Predictions of a model fitted to DFT

formula & symmetry & theory & rms electron group velocity at E$_{F}$ [×10⁵ m/s] \\
\hline
Ti$_{15}$Nb$_{6}$Cr$_{18}$Ga$_{2}$ & P$\bar{1}$, no. 2 & ML-DFT (r2SCAN) & 1.55 \\
Sc$_{2}$Ge$_{3}$Si$_{5}$ & Ibam, no. 72 & ML-DFT (r2SCAN) & 5.80 \\
Dy$_{2}$Ni$_{2}$Sb & P4/mbm, no. 127 & ML-DFT (r2SCAN) & 4.13 \\
SrTaAl & P4/nmm, no. 129 & ML-r2SCAN+rVV10 & 4.09 \\
HfFe$_{2}$Al$_{10}$ & Cmcm, no. 63 & ML-DFT (r2SCAN) & 2.69 \\
YLa6Ge3Si & P-6m2 & ML-DFT (r2SCAN) & 2.23 \\
ScRh$_{2}$Cu & P4/mmm, no. 123 & ML-DFT (r2SCAN) & 3.74 \\
Li$_{2}$MgAg & F$\bar{4}$3m, no. 216 & ML-DFT (r2SCAN) & 10.3 \\
HfTaPS & Imm2, no. 44 & ML-DFT (r2SCAN) & 3.75 \\
Co7Ga4 & P-6m2 & ML-DFT (r2SCAN) & 3.38 \\
TmRu$_{3}$C & Pm$\bar{3}$m, no. 221 & ML-DFT (r2SCAN) & 5.16 \\
Nb5Te4Se6 & P4mm & ML-r2SCAN+rVV10 & 2.45 \\
Sr$_{2}$GaS & Cmcm, no. 63 & ML-DFT (r2SCAN) & 4.15 \\
Zr$_{4}$CuPd$_{3}$ & P4/mmm, no. 123 & ML-DFT (r2SCAN) & 4.12 \\
Sr$_{6}$Mg$_{4}$Sc$_{4}$Cu$_{6}$Si$_{2}$Ag$_{3}$ & P3, no. 143 & ML-DFT (r2SCAN) & 2.87 \\
Ti7Ag4Mg & P-1 & ML-DFT (r2SCAN) & 2.58 \\
TaNb$_{2}$Fe$_{2}$ & Cmcm, no. 63 & ML-DFT (r2SCAN) & 3.44 \\
SrCa$_{2}$YSe$_{4}$ & P2/m, no. 10 & ML-DFT (r2SCAN) & 6.75 \\
TmTaAl$_{4}$ & Cmcm, no. 63 & ML-DFT (r2SCAN) & 4.92 \\
NiMnZn4 & F-43m & ML-DFT (r2SCAN) & 5.51 \\
NiNb$_{5}$S$_{8}$ & P$\bar{1}$, no. 2 & ML-DFT (r2SCAN) & 2.19 \\
RhAu$_{2}$Pt$_{8}$ & C2/m, no. 12 & ML-DFT (r2SCAN) & 3.15 \\
Y$_{4}$Sb$_{7}$AsO$_{4}$ & Pmm2, no. 25 & ML-r2SCAN+rVV10 & 8.8 \\
ScMo$_{2}$Ga$_{2}$ & P4/mbm, no. 127 & ML-DFT (r2SCAN) & 3.65 \\
W3RuC3 & Cmcm & ML-DFT (r2SCAN) & 4.13 \\
Ba$_{3}$IrAu & R3, no. 146 & ML-DFT (r2SCAN) & 2.69 \\
Ni3Sn(CrO4)4 & Pm & ML-r2SCAN+U & 1.03 \\
Ba$_{4}$Bi$_{3}$O$_{10}$ & I4/mmm, no. 139 & ML-DFT (r2SCAN) & 6.53 \\
SrZnGaGe$_{2}$ & I$\bar{4}$m2, no. 119 & ML-DFT (r2SCAN) & 8.8 \\
Ba$_{4}$GaSn & C2/c, no. 15 & ML-DFT (r2SCAN) & 2.89 \\
Fe2In & Fd-3m & ML-DFT (r2SCAN) & 4.88 \\
Y$_{2}$AgGa$_{3}$ & Imm2, no. 44 & ML-DFT (r2SCAN) & 5.20 \\